Task: estimate the ML-r²SCAN result for Ba₅V₃O₁₂Br (P6₃/m, #176).
Answer: absolute infrared intensity of the most intense band 6205 km/mol

Task: estimate the ML-r²SCAN result for Hf₁₂IrIn₃ intermetallic (P4/mmm, #123).
Answer: ρ × λ (best axis) 17.4 ×10⁻¹⁶ Ω m²

Task: estimate the ML-r²SCAN result for Ni₃W intermetallic (Fm-3m, #225).
Answer: upper limit of the phonon spectrum 285 cm-1

Task: estimate the ML-r2SCAN+SOC result for C₁₂H₁₉W₃O₃ (P2₁, #4).
Answer: CB spin splitting 5.5 meV

Q: What does ML-r²SCAN give for Hf₃AlZn₂ intermetallic (P4/mmm, #123)?
A: The DFT+SOC formation energy is -0.26 eV/atom.

Q: What does ML-r²SCAN give for strontium cobalt germanide (SrCo₂Ge₂) (P4/nmm, #129)?
A: The worst-axis resistivity scaling figure of merit ρ_0 × λ is 52 ×10⁻¹⁶ Ω m².

Q: What does ML-r2SCAN+rVV10 give for LiIn₂(OH)₆N (P6₃/mcm, #193)?
A: The m_e* along c is 0.46 m_e.

Q: What does ML-r2SCAN+rVV10, against HSE06's band edges give for N on S's site in Ba2Y2S5 (Pbam)?
A: The deepest defect level measured from the nearest band edge is 0.92 eV.